Estimated by a model fitted to DFT

At the ML-estimated HSE level, boron incorporated on the hafnium sublattice complexed with lanthanum incorporated on the hafnium sublattice in o-HfO₂ (No. 29) shows an association energy for neutral defects (energy released on pairing) of 1.65 eV.